Estimates, from a fitted model

ML-estimated band gap [eV]:
Cd0.36Hg0.64S (R3m) 1.3
Dy3Ti3AlSe3O9 1.2
Ge0.05Te0.95Ca0.95S0.05 3.1
CaV2ZnO7 2.7
Pb0.95Sr0.05TiO3 3.6
Sr2CdS3 (Pnma) 3.1
Ba3S3FTe8 1.2
Na6Bi4IBr3O7 2.7
Nd3Ni3MoAs5O10 1.5
Fe0.1564Cr0.0136ZrSe2 0.46
CaMn2Ir2SO10 1.6
BeSnAsP0.92Sb0.08 (I212121) 1.3
InGaZrO5 4.2
CuAlTiTe4 0.49
Na2TeMoO6 3.8
BaCaBiCl 1.1